# ML estimates for possibly hypothetical materials (not simulated directly)

[ML-GGA-PBEsol] CaLaTa4N8 [Amm2], (015) surface: surface energy = 1.51 J m⁻²
[ML-r²SCAN, quasi-harmonic to first order] Mn3Pt2 [R-3m, no. 166]: r2SCAN-calculated average linear thermal expansivity at T = 300 K = 11.8 ppm/°C
[ML-r²SCAN+rVV10] Nb3Se8V [R-3m, no. 166]: shear modulus = 21.1 GPa
[an ML model of a dielectric-dependent hybrid + spin-orbit coupling] β-AlGaO3/β-In0.25Ga1.75O3 heterostructure, pseudomorphic on β-Al0.25Ga1.75O3(001) (remark: this method failed a lab check): valence band offset of β-AlGaO3 with respect to β-In0.25Ga1.75O3 = -0.13 eV
[an ML model of the study of adsorption in HSE06+D4 (starting from r²SCAN+rVV10's structures)] CuGaSe2(110) slab [I-42d, no. 122]: HSE06-D4 Ead of O = 2.11 eV
[ML-HSE06 + spin-orbit coupling] Si0.71875Ge0.28125/Si0.40625Ge0.59375 heterostructure, pseudomorphic on Si0.625Ge0.375(001) (remark: this method failed a lab check): conduction band offset of Si0.40625Ge0.59375 with respect to Si0.71875Ge0.28125 = 0.22 eV
[ML-r²SCAN] Mn [P63/mmc], dilute In solute: solution energy referenced to the solute's elemental chemical potential = 0.02 eV
[ML-r²SCAN] ErWO4Cl [P-1]: mh = 1.68 m_0
[ML-r²SCAN+rVV10 with HSE06 band edges] Ga3AlSb4 [P-43m], Cr on Ga's site (remark: further charges may be stable): E(-/0) - E_VBM = 0.40 eV
[an ML model of a learned potential] non-crystalline Al2O3–SiO2–TiO2 (36.1 mol% Al2O3, 58.5 mol% SiO2, 5.4 mol% TiO2): ρ = 2.54 g/cm^3
[ML-r²SCAN] B6Mg2Ni21 [Fm-3m, no. 225]: incompressibility = 224 GPa
[ML-r²SCAN+rVV10] bilayer LiAlP2S6 (remark: this method failed a lab check): work of adhesion = 0.230 J m⁻²
[ML-r²SCAN with HSE06's shift] non-crystalline Ge40Se37Sb23 (remark: a learned potential made the glass; this method failed a lab check): predicted Tauc optical gap = 0.50 eV
[ML-HSE] O12STb6 [R-3, no. 148] (remark: 4f levels left out): predicted band-gap energy = 4.67 eV
[ML-HSE] F7Na3Pd [Imma, no. 74]: predicted band-gap energy = 3.99 eV
[ML-HSE] non-crystalline Se32S30Ge27As11 (remark: a learned potential made the glass): predicted band gap excluding tail states = 2.43 eV
[ML-HSE06 + spin-orbit coupling] Zn0.125Cd0.875Se/In0.5Ga0.5As0.8125P0.1875 heterostructure, pseudomorphic on InAs0.875P0.125(110) (remark: this method failed a lab check): valence band offset of Zn0.125Cd0.875Se with respect to In0.5Ga0.5As0.8125P0.1875 = -0.88 eV
[ML-r²SCAN+rVV10] amorphous As28Se57S15 (remark: a learned potential made the glass): Young's modulus = 13.4 GPa
[ML-r²SCAN] a-Ni59Co23Ta18 (remark: a learned potential made the glass): ρ = 11.29 g/cm^3
[ML-r²SCAN] CuFe2Ge2(116) slab [Pmma, no. 51]: surface energy = 1.50 J m⁻²
[ML-HSE06 + spin-orbit coupling] Al0.5Ga0.5As/In0.3125Ga0.6875P heterostructure, pseudomorphic on GaAs(110) (remark: this method failed a lab check): valence band offset of Al0.5Ga0.5As with respect to In0.3125Ga0.6875P = 0.14 eV
[ML-r²SCAN+rVV10] C2H10F7N2Ta [C2/c, no. 15]: mh = 16.6 m_0
[ML-r²SCAN+rVV10 with HSE06 band edges] P4/nmm BiOI(001) on P63mc CdSe(10-10): valence band offset of BiOI with respect to CdSe = -0.97 eV
[an ML model of a dielectric-dependent hybrid + spin-orbit coupling] Ca0.5Pb0.5Zr0.5Hf0.5O3/Y0.5Bi0.5ScO3 heterostructure, pseudomorphic on Ca0.5Pb0.5Sn0.5Ti0.5O3(001) (remark: this method failed a lab check): conduction band offset of Y0.5Bi0.5ScO3 with respect to Ca0.5Pb0.5Zr0.5Hf0.5O3 = -0.30 eV